Approximate values from a learned model for real and hypothetical materials (not first-principles results).

Zr₃Au/a-HfO₂ stack by ML-r2SCAN meta-GGA (remark: a learned potential made the glass) → W_sep (unrelaxed) 3.33 J/m2
Au(100) (Fm3̄m)/AlN(0001)A (P6₃mc) interface by ML-r2SCAN+rVV10 with HSE06 band edges (remark: this method failed a lab check) → Schottky barrier to the conduction band 3.04 eV
monoclinic Mo1 N4 Re2 Ta3(111̄) surface (#10) by ML-BEEF-vdW, on RPBE's structures → E_ads(S) from BEEF-vdW -2.45 eV
NaInSe₂(101̄4) (R3̄m)/AlAs(110) (F4̄3m) interface by ML-r2SCAN+rVV10 with HSE06 band edges → band offset VBM(film) − VBM(substrate) -1.06 eV
Fm-3m Al(100) on C2221 Y3TaO7(010) by ML-r2SCAN+rVV10 with HSE06 band edges (remark: this method failed a lab check) → Schottky barrier to the conduction band 1.16 eV
Li6Sb2As (P-62m) by ML-GGA-PBEsol → bulk elastic modulus 33.6 GPa
I-42d AgAlTe2(110) on P-4m2 AlInAs2(112) [zincblende (110)], fit 2 by ML-r2SCAN+rVV10 (remark: this method failed a lab check) → ideal work of separation 1.09 J/m2
ScAg4 on CdSe(0001) by ML-r2SCAN with HSE06 band edges (remark: this method failed a lab check) → Schottky barrier to the conduction band -0.43 eV